# ML estimates for possibly hypothetical materials (not first-principles results)

Ba4IrSn3 intermetallic [P42/mmc] by ML-r2SCAN meta-GGA → enthalpy of formation -0.6 eV/atom
Hg0.0625Zn0.9375Te/CdSe heterojunction, pseudomorphic on GaAs(001) by ML-HSE06 + SOC (remark: this method failed a lab check) → electron barrier from Hg0.0625Zn0.9375Te into CdSe -1.2 eV
strontium bismuth oxide SrBiO3 [R3] by ML-HSE06 hybrid DFT → high-frequency dielectric constant 4.3
non-crystalline Ge0.41Se0.24S0.24Sb0.11 by ML-r2SCAN+D3 (remark: a learned potential made the glass) → E_form -0.1 eV/atom
PdOTe [P213] by ML-r2SCAN meta-GGA → bulk resistivity at room temperature 54 micro-ohm cm
Ba0.5Ca0.5TiO3/La0.5Y0.5ScO3 on SrTiO3(001) by an ML model of a dielectric-dependent hybrid + SOC (remark: this method failed a lab check) → electron barrier from Ba0.5Ca0.5TiO3 into La0.5Y0.5ScO3 2.9 eV
nickel calcium oxide Ni5CaO6 [C2/m] by ML-HSE06 hybrid DFT → estimated band gap Eg 4.5 eV
(010)-oriented MgSiAsP surface [I212121] by ML-r2SCAN meta-GGA → ionization potential 5.6 eV